Surrogate-model predictions

Crystal; Theory; Remark; Interfacial work of separation [J m⁻²]
hexagonal Hf(0001)/cubic LaTe(100); ML-r²SCAN+rVV10; -; 1.8
cubic Nb3Ge(100)/cubic CsH(100); ML-r²SCAN+rVV10; this method failed a lab check: work of separation; 1.1
Ti(0001)/NiSi2(111) stack; ML-r²SCAN+rVV10; this method has passed no lab check, and failed one on pairs that react; 4
Pm-3m Cu3Au(111) on R-3 ZnTiO3(0001); ML-r²SCAN+rVV10; this method failed a lab check: work of separation; 1.1
orthorhombic Sr2Sn(100)/orthorhombic Ca3Ti2O7(110); ML-r²SCAN+rVV10; -; 1.2
P63/mmc ZrNi3(0001) on R-3c LaAlO3(0001); ML-r²SCAN+rVV10; this method failed a lab check: work of separation; 1.6
Co(0001)/LaAlO3(10−14) stack; ML-r²SCAN+rVV10; this method failed a lab check: a work of adhesion's change between two substrates; 1.4
orthorhombic LaRh(001)/cubic ZrRu(110); ML-r²SCAN+rVV10; -; 2.7
hexagonal TaS2(0001)/hexagonal NbN(10-12); ML-r²SCAN+rVV10; -; 2.7
Pm-3m ScPt(111) on I4/mmm K2MgH4(001); ML-r²SCAN+rVV10; this method failed a lab check: work of separation; 0.9
monoclinic MoO2(10-1)/orthorhombic SrSn(010); ML-r²SCAN+rVV10; -; 1.5
tetragonal BaNb4O6(001)/monoclinic As2Se3(010); ML-r²SCAN+rVV10; this method failed a lab check: work of separation; 0.7
tetragonal Sr2Nb5O9(001)/cubic Ag2O(100); ML-r²SCAN+rVV10; this method failed a lab check: work of separation; 2.6
hexagonal La(0001)/cubic Au(100); ML-r²SCAN+rVV10; -; 3.2
monoclinic NbSb2(001)/rhombohedral InF3(10-14); ML-r²SCAN+rVV10; this method failed a lab check: work of separation; 2.1
Pnma Ru4Si3(001) on Fdd2 Au2O3(010); ML-r²SCAN+rVV10; this method failed a lab check: work of separation; 3.7
tetragonal V3S(100)/cubic RhSi(100); ML-r²SCAN+rVV10; -; 3.3
cubic TaIr3(100)/hexagonal Co(10-11); ML-r²SCAN+rVV10; -; 5.2
cubic ThN(111)/hexagonal ZnS(10-10) [4H polytype]; ML-r²SCAN+rVV10; this method failed a lab check: work of separation; 2
CuPd(110) on Ni2B(112) (CuAl2 structure); ML-r²SCAN+rVV10; this method has passed no lab check, and failed one on pairs that react; 3.9
Fm-3m GdSb(100) on P63/m LaBr3(11-20); ML-r²SCAN+rVV10; this method failed a lab check: work of separation; 0.5
cubic CoSi2(110)/cubic Bi2Sn2O7(110); ML-r²SCAN+rVV10; this method failed a lab check: work of separation; 1.7
cubic Ca(100)/cubic CsCl(110); ML-r²SCAN+rVV10; this method failed a lab check: work of separation; 0.4
cubic LaBi(100)/tetragonal CuGaSe2(110); ML-r²SCAN+rVV10; this method failed a lab check: work of separation; 0.7